{"compound": "melt-quenched amorphous Si0.79In0.21O1.9", "method": "ML-r2SCAN+rVV10", "remark": "a learned potential made the glass", "formation energy [eV atom⁻¹]": -2.70}
{"compound": "melt-quenched amorphous Sn0.24Te0.58Se0.13S0.05", "method": "ML-r2SCAN+rVV10", "remark": "a learned potential made the glass", "formation energy [eV atom⁻¹]": -0.05}